Machine-learning estimates, not calculations

ML-predicted r²SCAN+rVV10 predicts that the Pm-3m CoAl(110)/P-4m2 InGaP2(100) [zincblende (110)] interface (remark: this method failed a lab check: work of separation) has a work per unit area to separate the interface into two free surfaces of 2.19 J/m².